compound; space group; theory; FM stabilisation energy against the most favourable competing order [meV per magnetic atom]
Ni2MnPd5; Cc; ML-r2SCAN+U+rVV10; 12
Hf6FeTi2; P-62m, hexagonal; ML-r2SCAN; -7
Ni4PdSi; P4/nmm, tetragonal; ML-r2SCAN; 0
NaMn11Ge11S33(CS3); P1, triclinic; ML-HSE06; -11
Ti5Mn4Cu; P4/mmm, tetragonal; ML-r2SCAN; 7
Ba4MnO6; R-3c; ML-r2SCAN+U; -1
Mg6V2S9; P-31m, trigonal; ML-PBE0; -8
FeRhIn2; P4/mmm, tetragonal; ML-r2SCAN; -67